Estimates, from a fitted model

# ML-estimated index n; ML-estimated volume per atom [Å³]; ML-estimated melting point T_m [K]; ML-estimated band gap [electronvolts]
AsGeFO2 is 1.9 16.40 674 3.86
K2SnF6 is 1.4 15.23 979 7.39
Mg0.014ZrMn0.006Zn0.2425Cd0.7275Fe0.01O3 is 2.1 12.57 1853 3.81
SmScWO6 is 2.2 12.64 2173 3.76
CsWHS2O8 is 1.7 15.66 743 3.95
NH4ZnCl3 is 1.6 15.39 448 5.82
Ba3Co2Ge6O18 is 1.8 14.33 1583 3.00
AgH3SO5 is 1.6 11.02 518 4.72
Pr6Si2O13 is 2.0 14.42 2193 5.20
P2_13 K2Sn2S3O12 is 1.6 14.74 1006 4.84
Na3MnAsCO7 is 1.6 12.49 1106 3.79
MgCl2(H2S)6 is 1.7 15.47 412 4.59
ZnAlSiO4(OH) is 1.7 9.67 1451 6.51
NBr4FeF3 is 2.0 24.6 347 2.29
Na3MgP2ClO6 is 1.5 13.97 1247 6.55
P21/c Rb3BaF6 is 1.4 21.4 904 5.69
Yb2LiCl5O is 1.8 20.8 1070 3.72
F2 is 1.4 15.15 78.0 6.13
P2_13 Na2Mg2W3O12 is 1.8 13.75 1214 4.42
Tl3MnBr5 is 2.1 32.0 654 3.16
RbGdMo2O8 is 1.9 16.10 1349 3.87
Hg0.95Mg0.05S is 2.8 24.4 952 1.40
I4/mmm Sr1.4Ba0.6CuO2Cl2 is 2.0 18.30 1379 2.09
AsH3 is 1.9 14.81 221 5.30